Estimated by a model fitted to DFT

- anatase (TiO2), H_i-Mn_i pair: estimated HSE06 (remark: shallow levels aren't counted) position of the +3/+2 level above the VBM 2.63 eV
- AlN (P63mc), Mo in interstitial configuration in charge state +3, wurtzite: ML-estimated r2SCAN kinetic barrier to long-range diffusion 2.1 eV
- HfZrO4 (Pc), P on O's site next to interstitial Fe, an ordered alloy: estimated HSE06 (remark: shallow levels aren't counted) ε(+8/+7) above the valence band maximum 1.09 eV
- CaF2, As_Ca–V_Ca pair with charge +1, fluorite-type: estimated r2SCAN energy barrier for diffusion (excluding formation) 2.32 eV
- β-Ga2O3, complex of substitutional Ta on the Ga sublattice and a Be atom at an interstitial site: estimated HSE06 (remark: shallow levels aren't counted) transition level above valence band (+4/+3) 2.78 eV
- diamond-cubic Ge, N_i defect next to an interstitial F atom: ML-predicted HSE06 binding energy for all-neutral constituents 1.59 eV
- monoclinic HfO2, complex of a Cr_i interstitial and an extra, interstitial Na atom: ML-estimated HSE06 (remark: shallow levels aren't counted) ε(+2/+1) − E_V 3.46 eV
- rutile GeO2, C on Ge's site next to Se on O's site: estimated HSE06 (remark: shallow levels aren't counted) energy of the +2/+1 transition above the valence band top 1.11 eV
- SiC, -1 state of interstitially diffusing Au, 3C: ML-r2SCAN migration barrier 1.76 eV
- zinc-blende SiGe (F-43m), complex of the P_Ge substitutional defect and an interstitial K atom at nearest-neighbour separation, an ordered alloy: estimated HSE06 (remark: shallow levels aren't counted) location of ε(+2/0) above the valence band edge 0.79 eV
- rhombohedral LaAlO3 (R-3c), Ge on the Al site paired with Mg in place of one Al atom: ML-estimated HSE06 binding energy (positive if they attract) (Ge_Al(+1) + Mg_Al(-1) → Ge_Al–Mg_Al(0)) 0.21 eV
- alpha-Al2O3, K interstitial beside substitutional Sn on the Al sublattice: ML-predicted HSE06 (remark: shallow levels aren't counted) ε(+2/0) − E_V 5.24 eV
- bixbyite In2O3, nearest-neighbour configuration of an extra Mn atom between lattice sites and one W atom in place of a host In atom: estimated HSE06 stabilization energy of the pair in W_In(+3) + Mn_i(0) → W_In–Mn_i(+3) 0.24 eV
- alpha-quartz SiO2 (P3221), one Se atom in place of a host O atom as a nearest neighbour of the C-on-Si substitution: ML-predicted HSE06 binding energy of the 0 complex 1.14 eV
- InGaZnO4 (P2/m), Si at a site normally held by In immediately neighbouring the Nb_Zn substitutional defect, an ordered alloy: ML-estimated HSE06 (remark: shallow levels aren't counted) +4/+3 ionization level above the VBM 2.02 eV
- diamond cubic Si (Fd-3m), interstitial O next to interstitial vanadium (V, which isn't a vacancy): ML-predicted DFT-HSE06 (remark: shallow levels aren't counted) transition level above valence band (+2/+1) 0.22 eV
- zinc-blende InP, O substituting for P next to one Ti atom in place of a host In atom: surrogate HSE06 (remark: shallow levels aren't counted) ε(+2/+1) above the valence band maximum 0.56 eV
- rock-salt MgO, Sb on Mg's site next to Sn on Mg's site: ML-estimated HSE06 energy lowering upon pairing, Sb_Mg(+1) + Sn_Mg(0) → Sb_Mg–Sn_Mg(+1) 0.43 eV
- cubic diamond (C), complex of an As_C substitution and interstitial Cl: surrogate HSE06 charge-neutral pair binding energy 2.28 eV
- wurtzite ZnO, one Sn atom in place of a host Zn atom and an extra Cu atom between lattice sites on neighbouring sites: ML-HSE06 charge-conserving binding energy for Sn_Zn(+2) + Cu_i(+2) → Sn_Zn–Cu_i(+4) -1.78 eV
- bulk 2H-WSe2, P substituting for Se and the Si_W substitutional defect on neighbouring sites: ML-HSE06 (remark: shallow levels aren't counted) E_C − ε(-1/-2) 0.47 eV
- zinc-blende GaAs, 1NN complex of the S-on-As substitution with Sr on the Ga sublattice: ML-HSE06 binding energy for all-neutral constituents 2.13 eV
- zinc-blende ZnTe, S on Te's site next to interstitial Ni: ML-predicted HSE06 (remark: shallow levels aren't counted) (+2/+1) level measured from the valence band maximum 0.16 eV
- monoclinic ZrO2 (P21/c), La-on-Zr substitution directly beside a single P atom replacing O: estimated HSE06 fixed-charge binding energy for La_Zr(-1) + P_O(+1) → La_Zr–P_O(0) 0.73 eV
- zircon, ZrSiO4, Be_Zr substitutional defect paired with the Li_Si substitutional defect at nearest-neighbour distance: surrogate HSE06 pair binding energy for a Fermi level at mid-gap -1.33 eV
- Si2N2O (Cmc21), complex of a beryllium atom occupying a silicon site and a potassium atom at an interstitial site: ML-HSE06 (remark: shallow levels aren't counted) ε(+1/0) referenced to the valence band edge 0.41 eV
- hafnon, HfSiO4, P atom occupying a Si site next to an extra, interstitial C atom: estimated HSE06 (remark: shallow levels aren't counted) 0/-1 thermodynamic level (from VBM) 4.14 eV